Machine-learning estimates, not calculations

Diffusion of interstitial Mo in rutile germanium dioxide (doubly positive) was studied in ML-predicted HSE06, where its migration barrier equals 1.46 eV.
Within ML-predicted r²SCAN, diffusion of interstitial Hf in rutile tin dioxide (doubly positive) is found to have a migration barrier of 1.75 eV.
Diffusion of interstitial vanadium in hexagonal lanthanum oxide (triply positive) was studied in ML-r²SCAN, where its migration barrier equals 1.55 eV.
Within ML-estimated r²SCAN, diffusion of interstitial Sc in rutile titanium dioxide (triply positive) is found to have a migration barrier of 0.78 eV.
Within ML-predicted HSE06, diffusion of interstitial Cu in ordered ferroelectric Hf0.5Zr0.5O2 (singly positive) is found to have a migration barrier of 1.22 eV.
Diffusion of interstitial Ni in θ-alumina (singly positive) was studied in ML-predicted HSE06, where its migration barrier equals 0.14 eV.
Diffusion of interstitial Cd in diamond-cubic carbon (doubly positive) was studied in estimated r²SCAN, where its migration barrier equals 2.26 eV.
Diffusion of interstitial Hf in garnet YAG (net charge +4) was studied in ML-estimated HSE06, where its migration barrier equals 1.63 eV.
V_O-mediated N_O diffusion in zircon-type hafnium silicate (triply positive) was studied in surrogate HSE06, where its migration barrier equals 2.14 eV.
Within surrogate r²SCAN, diffusion of interstitial Ti in orthorhombic disilicon dinitride oxide (net charge 0) is found to have a migration barrier of 0.72 eV.
Within ML-predicted r²SCAN, diffusion of interstitial Y in zinc blende boron nitride (triply positive) is found to have a migration barrier of 2.69 eV.
Within ML-estimated r²SCAN, V_Co-mediated Te_Co diffusion in fluorite-type cobalt disilicide is found to have a migration barrier of 3.12 eV.
Diffusion of interstitial Sb in bulk 2H-tungsten disulfide (triply positive) was studied in surrogate r²SCAN, where its migration barrier equals 1.47 eV.
Within ML-estimated HSE06, C migration by the interstitial mechanism in InP (F-43m) (zinc-blende, charge -2) is found to have a migration barrier of 1.34 eV.
Within surrogate r²SCAN, V_Nb-mediated Ga_Nb diffusion in niobium (Nb) is found to have a migration barrier of 0.97 eV.
Within estimated r²SCAN, V_Sc-mediated Hf_Sc diffusion in bixbyite scandium oxide (doubly negative) is found to have a migration barrier of 3.29 eV.
Within estimated r²SCAN, V_O-mediated Te_O diffusion in tetragonal tin monoxide (doubly positive) is found to have a migration barrier of 1.87 eV.
Within surrogate HSE06, diffusion of interstitial Si in rhombohedral lanthanum aluminate (net charge +4) is found to have a migration barrier of 2.26 eV.
Diffusion of interstitial W in ordered crystalline IGZO (triply positive) was studied in ML-r²SCAN, where its migration barrier equals 1.22 eV.
Diffusion of interstitial Ti in aluminum nitride (AlN) (singly positive) was studied in ML-estimated r²SCAN, where its migration barrier equals 2.08 eV.
V_O-mediated Te_O diffusion in monoclinic hafnium oxide (doubly positive) was studied in ML-predicted r²SCAN, where its migration barrier equals 2.96 eV.
V_Au-mediated Pt_Au diffusion in gold (Au) was studied in estimated r²SCAN, where its migration barrier equals 1.09 eV.
Within ML-estimated r²SCAN, Zn migration by the vacancy mechanism in TiN (Fm-3m) (rock-salt, on N's site, paired with a vacancy of N) is found to have a migration barrier of 3.37 eV.
Within ML-r²SCAN, I migration by the interstitial mechanism in MgO (Fm-3m) (rock-salt, charge +1) is found to have a migration barrier of 1.82 eV.